Approximate values from a learned model (not first-principles results)

With ML-r²SCAN+rVV10, we obtain for the TiTe₂(0001) (P3̄m1)/Ca₂AsI(0001) (R3̄m) interface (remark: this method failed a lab check) a work of separation of 0.14 J/m². With ML-r²SCAN+rVV10, we obtain for the K₂O(111) (Fm3̄m)/ZnGeP₂(110) (I4̄2d) interface (remark: this method failed a lab check) a work of separation of 0.42 J/m². With ML-r²SCAN+rVV10, we obtain for the V(100) (Im3̄m)/LaCu₂(101̄1) (P6/mmm) interface (remark: this method failed a lab check) a work of separation of 2.87 J/m². With ML-r²SCAN+rVV10, we obtain for the NbIr₃(110) (Pm3̄m)/AlF₃(101̄4) (R3̄c) interface (remark: this method failed a lab check) a work of separation of 1.16 J/m². With ML-r²SCAN+rVV10, we obtain for the Ta₃N₅(001) (Cmcm)/Na₃OCl(110) (Pm3̄m) interface (remark: this method failed a lab check) a work of separation of 1.83 J/m². Calculations on the Zn(0001) (P6₃/mmc)/TiS₃(001) (P2₁/m) interface with ML-r²SCAN+rVV10 (remark: this method failed a lab check) yield a work of separation of 0.53 J/m². Calculations on the Ir(111) (Fm3̄m)/ErNiSb(100) (F4̄3m) interface with ML-r²SCAN+rVV10 (remark: this method failed a lab check) yield a work of separation of 3.37 J/m². With ML-r²SCAN+rVV10, we obtain for the Lu(101̄1) (P6₃/mmc)/K₂Se(110) (Fm3̄m) interface (remark: this method failed a lab check) a work of separation of 0.91 J/m². With ML-r²SCAN+rVV10, we obtain for the Mo(110) (Im3̄m)/CoSi₂(111) (Fm3̄m) interface (remark: this method failed a lab check) a work of separation of 4.34 J/m². With ML-r²SCAN+rVV10, we obtain for the RuAl₂(101) (Fddd)/FeSi₂(010) (Cmce) interface (remark: this method failed a lab check) a work of separation of 3.20 J/m². With ML-r²SCAN+rVV10, we obtain for the Co(111) (Fm3̄m)/La₃TaO₇(001) (Cmcm) interface, fit 2 (remark: this method failed a lab check) a work of separation of 1.39 J/m². With ML-r²SCAN+rVV10, we obtain for the MoGe₂(001) (Pnma)/Nb₂O₅(100) (C2/c) interface (remark: this method failed a lab check) a work of separation of 1.54 J/m². With ML-r²SCAN+rVV10, we obtain for the LuS(100) (Fm3̄m)/HgCdO₂(100) (C2/m) interface (remark: this method failed a lab check) a work of separation of 3.54 J/m². With ML-r²SCAN+rVV10, we obtain for the SiGe(110) (F4̄3m)/SnS₂(0001) (P3̄m1) interface, fit 2 (remark: this method failed a lab check) a work of separation of 0.77 J/m². Calculations on Pnnm CrB4(101) on I-4 Ni3P(100), fit 2 with ML-r²SCAN+rVV10 (remark: this method failed a lab check) yield a work of separation of 3.62 J/m². With ML-r²SCAN+rVV10, we obtain for the NbSi₂(101̄1) (P6₂22)/SrCl₂(111) (Fm3̄m) interface (remark: this method failed a lab check) a work of separation of 0.43 J/m². With ML-r²SCAN+rVV10, we obtain for the BaTiO₃(112̄0) (R3m)/MgWC₂(101̄2) (P6₃/mmc) interface (remark: this method failed a lab check) a work of separation of 1.88 J/m². With ML-r²SCAN+rVV10, we obtain for the Ca₃VN₃(001) (Cmcm)/ZrOS(110) (P2₁3) interface (remark: this method failed a lab check) a work of separation of 1.63 J/m². With ML-r²SCAN+rVV10, we obtain for Imma Zn2SnO4(001) [spinel (100)] on Immm RbO(001) (remark: this method failed a lab check) a work of separation of 0.59 J/m². Calculations on P63/mmc BN(0001) on R-3m RbTbSe2(0001) with ML-r²SCAN+rVV10 (remark: this method failed a lab check) yield a work of separation of 0.18 J/m². With ML-r²SCAN+rVV10, we obtain for the Nb₃Ge(111) (Pm3̄n)/Pd₁₃Te₃(111) (Fd3̄m) interface (remark: this method failed a lab check) a work of separation of 4.59 J/m². With ML-r²SCAN+rVV10, we obtain for the Hf₂S(101̄2) (P6₃/mmc)/RuO₂(110) (P4₂/mnm) interface (remark: this method failed a lab check) a work of separation of 5.99 J/m². Calculations on the Ba₂OTe(001) (P4/nmm)/BaSnO₃(110) (Pm3̄m) interface with ML-r²SCAN+rVV10 (remark: this method failed a lab check) yield a work of separation of 0.56 J/m². Calculations on the Cu(100) (Fm3̄m)/GeTe(100) (Fm3̄m) interface with ML-r²SCAN+rVV10 (remark: this method failed a lab check) yield a work of separation of 1.67 J/m².